# A fitted model's guesses for real and hypothetical materials (not simulated directly)

formula & space group & system & method & remark & result \\
\hline
amorphous Nb84N16 at 1.993 g/cm³ & - & - & ML-r2SCAN+rVV10 & a learned potential made the glass & E_form -0.20 eV per atom \\
Cl₁₂NiTa₂ & P1̄, #2 & - & ML-r2SCAN+U+rVV10 & - & electron band mass 11.6 mₑ \\
AlCu₈In₇Sb₈Te₈ & Cc, #9 & Vac_Cu & ML-DFT-HSE06 & further charges may be stable & (0/-) thermodynamic transition level above the valence band edge 0.01 eV \\
Pt7Pd6 & Pbam & (201) surface & ML-RPBE & - & S adsorption energy (RPBE) -1.54 eV \\